- cubic double perovskite strontium zinc tungstate: ML-r2SCAN meta-GGA compression modulus 154 GPa
- rubidium selenide (Rb2Se) (space group Pnnm, #58): ML-r2SCAN+rVV10 compression modulus 14.7 GPa
- GeBrCl (space group P3m1, #156): ML-r2SCAN meta-GGA compression modulus 10.7 GPa
- MoSi4 (space group P63/mmc, #194): ML-r2SCAN+rVV10 compression modulus 142 GPa
- PtNi2Sb (space group P4/mmm, #123): ML-r2SCAN meta-GGA compression modulus 192 GPa
- RuTh3N (space group Pm-3m, #221): ML-DFT (PBEsol) compression modulus 125 GPa
- CoMn4O5 (space group P63mc): ML-r2SCAN+U compression modulus 127 GPa
- Ir7NiFe2Al8Zr4 (space group I4/mmm, #139): ML-r2SCAN meta-GGA compression modulus 191 GPa